These notes report only estimates from a machine-learned model of what the named methods would give, not calculations or measurements. Some random noise has been added.

The ML-r2SCAN result for the interface segregation energy of beryllium on the Si sublattice at the buried interface of Zr2Si-covered SiGe (001) (remark: an idealized interface) is -1.3 eV.
At the ML-r2SCAN level, the dopant segregation energy (best interface site relative to the semiconductor interior, negative if the interface is preferred) for an extra silver atom between lattice sites placed at the Sr-on-Si (111) interface (remark: an idealized interface) is about -3.2 eV.
The ML-r2SCAN bulk-to-interface transfer energy (dopant energy at the best interface site minus that in the semiconductor) for aluminum occupying one Ge site at the junction of IrO2 and Ge (001) (remark: an idealized interface) is -2.9 eV.
This section concerns substitutional tin on the Ge site sitting between the Zn film and the Ge (001) surface (remark: an idealized interface), whose segregation energy (energy change on moving the dopant from inside the semiconductor to its most stable interface site) in ML-r2SCAN is -0.4 eV.
With the ML-r2SCAN functional, the bulk-to-interface transfer energy (dopant energy at the best interface site minus that in the semiconductor) for substitutional gallium at the interface of NiGe (MnP type) on Si (001) (remark: an idealized interface) works out to -1.00 eV.
The ML-r2SCAN result for the minimum segregation energy (interface minus semiconductor interior, at the most favourable site) of silver at an interstitial site where TiNi2Ga meets Ge (110) (remark: an idealized interface) is about -1.33 eV.
The ML-r2SCAN functional places the bulk-to-interface transfer energy (dopant energy at the best interface site minus that in the semiconductor) for substitutional selenium on the Ge site in the interfacial region of ZrGe2 (C49)/Ge (001) (remark: an idealized interface) at -3.56 eV.
Based on ML-r2SCAN, the solute segregation energy (energy with the dopant at its preferred interface site less that with it in the semiconductor) for arsenic substituting for Si located at the Si (110)/Ir boundary (remark: an idealized interface) is estimated at about -0.70 eV.
Here the segregation energy per atom (most stable interface position minus a position inside the semiconductor) for one palladium atom in an interstitial position placed at the Ni3Sb (relaxed from COD 1537947)-on-Si (111) interface (remark: an idealized interface) is given by ML-r2SCAN as -1.8 eV.
With ML-r2SCAN, the segregation energy (energy change on moving the dopant from inside the semiconductor to its most stable interface site) for an extra zinc atom between lattice sites at the interface that SiGe (110) forms with V5Si3 (relaxed from COD 1539602) (remark: an idealized interface) is -2.7 eV.
For the copper interstitial at the Ge (110) face beneath a layer of La (remark: an idealized interface), the ML-r2SCAN minimum segregation energy (interface minus semiconductor interior, at the most favourable site) is about -2.3 eV.
The ML-r2SCAN data give the best-site segregation energy (interface minus semiconductor interior) for TaC (rock salt) on Si (110) with substitutional magnesium on the Si site at the interface (remark: an idealized interface) as -2.53 eV.
If you need the bulk-to-interface transfer energy (dopant energy at the best interface site minus that in the semiconductor) for an interface between TiSi2 (C54) and Ge (110) containing an extra hydrogen atom between lattice sites (remark: an idealized interface), ML-r2SCAN gives about -0.9 eV.
System: the Sc3RuC4/Si (110) heterointerface hosting one manganese atom in an interstitial position (remark: an idealized interface); functional: ML-r2SCAN; energy of segregation (dopant at the optimal interface site minus dopant in the semiconductor): -1.86 eV.
This section concerns the boron-on-Si substitution at the junction of Cu and Si (111) (remark: an idealized interface), whose segregation energy (energy change on moving the dopant from inside the semiconductor to its most stable interface site) in ML-r2SCAN is -0.34 eV.
